Surrogate-model predictions

Crystal, Theory, Remark, Result
CuPd (110)/Ta2O5 (100) (B-type pentoxide structure) stack, estimated r2SCAN+rVV10, this method failed a lab check: a work of adhesion's change between two substrates, work of separation (WoS) 1.1 J m-2
hexagonal ZrB2 (0001)/rhombohedral AgInO2 (11-20), estimated r2SCAN+rVV10, this method failed a lab check: work of separation, work of interfacial separation 4.1 J m-2
Cmcm ZrSi2(010) on R-3c PrAlO3(01-12), estimated r2SCAN+rVV10, this method failed a lab check: work of separation, work of interfacial separation 2 J m-2
P21/c Pt5Se4(001) on P4/mbm V3B2(201), estimated r2SCAN+rVV10, -, work of interfacial separation 2.8 J m-2
Pm-3m ScRh3(110) on P4/nmm Ta2Se(001), estimated r2SCAN+rVV10, -, work of interfacial separation 1.7 J m-2
anti-ThCr2Si2-type Gd2BiO2 (001)/rock-salt PaAs (100), estimated r2SCAN+rVV10, -, work of interfacial separation 2.4 J m-2
P-6m2 NbN(10-10) on Pm-3m HoHg(110), estimated r2SCAN+rVV10, -, work of interfacial separation 2.6 J m-2
trigonal Ag2F (01-11)/half-Heusler YPtSb (110), estimated r2SCAN+rVV10, this method failed a lab check: work of separation, work of interfacial separation 2.5 J m-2
cubic MgPd (100)/B2 ErMg (100), estimated r2SCAN+rVV10, -, work of interfacial separation 3.2 J m-2
cubic ZnGa2O4 (111)/cubic CsBr (110), estimated r2SCAN+rVV10, -, work of interfacial separation 1 J m-2
wurtz-stannite Cu2CdSiS4 (010)/rhombohedral Sb2Te2Se (0001), estimated r2SCAN+rVV10, -, work of interfacial separation 0.3 J m-2
A15 Nb3Te (110)/cubic BaSnO3 (110), estimated r2SCAN+rVV10, this method failed a lab check: work of separation, work of interfacial separation 3.3 J m-2